# Neural-network predictions

Within ML-r2SCAN+rVV10 with HSE06 band edges, HfGeO4(112) (scheelite type) with a RuAl(110) overlayer is found to have an n-type Schottky barrier of 2.6 eV. NiAl(110) on KTaO3(110) (cubic perovskite structure) was studied in ML-r2SCAN+rVV10 with HSE06 band edges, where its n-type Schottky barrier equals -0.4 eV. MgTiO3(0001) (ilmenite type) with a Ga(010) overlayer was studied in ML-r2SCAN+rVV10 with HSE06 band edges, where its n-type Schottky barrier equals 2.2 eV. SiC(10−10) (4H structure) with a Ni(001) overlayer was studied in ML-r2SCAN+rVV10 with HSE06 band edges, where its n-type Schottky barrier equals 1.8 eV. Within ML-r2SCAN+rVV10 with HSE06 band edges, PbO(001) (litharge type) with a Ta(110) overlayer is found to have an n-type Schottky barrier of 0.5 eV. SnO2(100) (rutile type) with a Rh(111) overlayer was studied in ML-r2SCAN+rVV10 with HSE06 band edges, where its n-type Schottky barrier equals 0.2 eV. YOF(0001) (rhombohedral oxyfluoride type) with a Pt(001) overlayer was studied in ML-r2SCAN+rVV10 with HSE06 band edges, where its n-type Schottky barrier equals 4.3 eV. Within ML-r2SCAN+rVV10 with HSE06 band edges, Sb(0001) on MgGa2O4(001) (spinel structure) is found to have an n-type Schottky barrier of 1.9 eV. Within ML-r2SCAN+rVV10 with HSE06 band edges, V(110) on KTaO3(110) (cubic perovskite structure) is found to have an n-type Schottky barrier of -0.3 eV. Within ML-r2SCAN+rVV10 with HSE06 band edges, PbWO4(101) (scheelite type) with a Mo(110) overlayer is found to have an n-type Schottky barrier of 1.4 eV. Within ML-r2SCAN+rVV10 with HSE06 band edges, Sr-terminated SrSnO3(010) (orthorhombic perovskite type) with a CuPd(110) overlayer is found to have an n-type Schottky barrier of 0.9 eV. Within ML-r2SCAN+rVV10 with HSE06 band edges, HfGeO4(112) (scheelite type) with a Bi(0001) overlayer is found to have an n-type Schottky barrier of 2.9 eV. Ca-terminated CaSnO3(010) (orthorhombic perovskite type) with a TiN(001) overlayer was studied in ML-r2SCAN+rVV10 with HSE06 band edges, where its n-type Schottky barrier equals -0.2 eV. Mg-terminated KMgF3(001) (cubic perovskite type) with a Co(0001) overlayer was studied in ML-r2SCAN+rVV10 with HSE06 band edges, where its n-type Schottky barrier equals 4.8 eV. TiO2(101) (rutile structure) with a Pd(001) overlayer was studied in ML-r2SCAN+rVV10 with HSE06 band edges, where its n-type Schottky barrier equals 0.8 eV. Within ML-r2SCAN+rVV10 with HSE06 band edges, KCl(001) (rock salt type) with an Au(111) overlayer is found to have an n-type Schottky barrier of 3.8 eV.